Crystal, Theory, Remark, Electron barrier from the first layer into the second [eV]
β-Al0.25In0.5Ga1.25O3/β-Al1.25Ga0.75O3 on β-Al0.5Ga1.5O3(010), an ML model of a dielectric-dependent hybrid + spin-orbit coupling, this method failed a lab check, 1.70
"AgTaO₃/BiGaO₃ heterojunction, pseudomorphic on LaAl₀.₇₅Ga₀.₂₅O₃(001)", an ML model of a dielectric-dependent hybrid + spin-orbit coupling, this method failed a lab check, 0.49
"β-(AlₓIn₁₋ₓ)₂O₃ (x = 0.75)/β-Al₁.₂₅In₀.₂₅Ga₀.₅O₃ heterojunction, pseudomorphic on β-AlIn₀.₅Ga₀.₅O₃(2̄01)", an ML model of a dielectric-dependent hybrid + spin-orbit coupling, this method failed a lab check, -0.29
YGa0.75Lu0.25O3/PbTiO3 on KNbO3(001), an ML model of a dielectric-dependent hybrid + spin-orbit coupling, this method failed a lab check, -2.44
"β-(AlₓGa₁₋ₓ)₂O₃ (x = 0.25)/β-Al₁.₂₅In₀.₅Ga₀.₂₅O₃ heterojunction, pseudomorphic on β-Al₀.₇₅In₀.₂₅GaO₃(001)", an ML model of a dielectric-dependent hybrid + spin-orbit coupling, this method failed a lab check, 0.07
"β-Al₁.₂₅In₀.₂₅Ga₀.₅O₃/β-Lu₂O₃ heterojunction, pseudomorphic on β-Ga₂O₃(2̄01)", an ML model of a dielectric-dependent hybrid + spin-orbit coupling, this method failed a lab check, 1.07
"La₀.₅Y₀.₅Ga₀.₅Lu₀.₅O₃/KTaO₃ heterojunction, pseudomorphic on LaAl₀.₅Sc₀.₅O₃(001)", an ML model of a dielectric-dependent hybrid + spin-orbit coupling, this method failed a lab check, -3.11
"KTaₓNb₁₋ₓO₃ (x = 0.75)/Na₀.₅Ag₀.₅Nb₀.₂₅Sb₀.₇₅O₃ heterojunction, pseudomorphic on AgTaO₃(001)", an ML model of a dielectric-dependent hybrid + spin-orbit coupling, this method failed a lab check, -0.24
"KₓNa₁₋ₓTaO₃ (x = 0.5)/YScO₃ heterojunction, pseudomorphic on Ba₀.₅Ca₀.₅Zr₀.₅Hf₀.₅O₃(001)", an ML model of a dielectric-dependent hybrid + spin-orbit coupling, this method failed a lab check, 2.54
"SrTiO₃/SrₓCa₁₋ₓTiO₃ (x = 0.5) heterojunction, pseudomorphic on K₀.₅Na₀.₅NbO₃(001)", an ML model of a dielectric-dependent hybrid + spin-orbit coupling, this method failed a lab check, 0.06
"YScO₃/BaₓPb₁₋ₓTiO₃ (x = 0.5) heterojunction, pseudomorphic on CaHfO₃(001)", an ML model of a dielectric-dependent hybrid + spin-orbit coupling, this method failed a lab check, -3.23
"BaSnO₃/LaInₓLu₁₋ₓO₃ (x = 0.5) heterojunction, pseudomorphic on LaScO₃(001)", an ML model of a dielectric-dependent hybrid + spin-orbit coupling, this method failed a lab check, 3.56
"LaGaₓSc₁₋ₓO₃ (x = 0.75)/PbTiO₃ heterojunction, pseudomorphic on SrTiO₃(001)", an ML model of a dielectric-dependent hybrid + spin-orbit coupling, this method failed a lab check, -2.97
"β-(InₓGa₁₋ₓ)₂O₃ (x = 0.25)/β-(InₓGa₁₋ₓ)₂O₃ (x = 0.125) heterojunction, pseudomorphic on β-In₀.₂₅Ga₁.₇₅O₃(010)", an ML model of a dielectric-dependent hybrid + spin-orbit coupling, this method failed a lab check, 0.22
"LaGaO₃/SrHfₓGe₁₋ₓO₃ (x = 0.5) heterojunction, pseudomorphic on CaHfO₃(001)", an ML model of a dielectric-dependent hybrid + spin-orbit coupling, this method failed a lab check, 1.01
"BaHfₓTi₁₋ₓO₃ (x = 0.75)/BiInₓY₁₋ₓO₃ (x = 0.5) heterojunction, pseudomorphic on BaZr₀.₅Sn₀.₅O₃(001)", an ML model of a dielectric-dependent hybrid + spin-orbit coupling, this method failed a lab check, 0.25